# Values estimated by a neural network (not simulated directly)

At the ML-r²SCAN+rVV10 with HSE06 band edges level, Ibam V6Si5(010) on Pnma SrZnO2(001) (remark: this method failed a lab check) shows an electron barrier height of 0.50 eV.
At the ML-r²SCAN+U level, Mg24Zn4CrV3O32 (space group C2/m) shows a compression modulus of 169 GPa.
At the ML-r²SCAN+rVV10 level, amorphous S56B44 oxynitride with 50% N (remark: a learned potential made the glass) shows an E of 68 GPa.
According to ML-r2SCAN, the (01-12) VCrP2 surface (space group P-3m1) has an electron work function of 4.74 eV.